Estimates, from a fitted model

For each compound: ML-estimated highest Raman-active frequency [cm⁻¹]; ML-estimated thermal conductivity [W/(m K)]; ML-estimated Debye θ [K]; ML-estimated enthalpy of formation from the elements [eV/at.]; ML-estimated shear modulus [GPa]
Li2SeF6 (space group Fm-3m) 619, 1.35, 340, -2.35, 19.4
Na₀.₀₆K₁.₉₄ReF₆ (sodium potassium rhenium fluoride) 634, 1.32, 252, -2.74, 14.6
RbTbFe₄Te₂Se₁₄ 290, 1.07, 181, -0.55, 13.5
KMg3Zn4Ge3P9 407, 2.55, 360, -0.43, 35.8
NdB2N2 1471, 27.0, 577, -1.24, 103
CsAuC₁.₉₆Si₀.₀₄ 2075, 2.70, 149, 0.16, 11.6
In1.92Al0.08CuSe3I 281, 1.24, 183, -0.57, 16.3
Fe₂BiSeBr₅ 263, 0.74, 139, -0.66, 8.7
Ba₂CuSO₆ 1126, 2.15, 316, -2.33, 31.0
K₂SnF₆ (potassium tin fluoride) 576, 2.62, 257, -2.98, 13.9
LiEu₂Al₆Ir intermetallic 390, 14.6, 323, -0.53, 47.0
ScAg(AsS₃)₂ 420, 0.96, 233, -0.63, 17.1
Ba₄Rh₇ intermetallic 207, 11.7, 167, -0.22, 25.5
Bi₂Te₆O₂₁ 831, 3.68, 395, -1.11, 64
La₂Se₂Er₂ 164, 7.5, 213, -1.42, 30.8
Be0.4Ba0.6F2 750, 2.46, 305, -4.00, 26.3